Machine-learning estimates, not calculations

| Crystal | Space group | Case | Theory | Migration barrier [eV] |
|---|---|---|---|---|
| MgO | Fm-3m | Ag migration by the vacancy mechanism, rock-salt, on Mg's site, paired with a vacancy of Mg, charge -3 | surrogate r²SCAN | 2.02 |